Estimated by a model fitted to DFT

With estimated r2SCAN+rVV10, we obtain for a film of Ir2Si (001) [Pnma] on RbTmO2 (10-11) [R-3m] (remark: this method failed a lab check: work of separation) a work of separation of 0.9 J/m².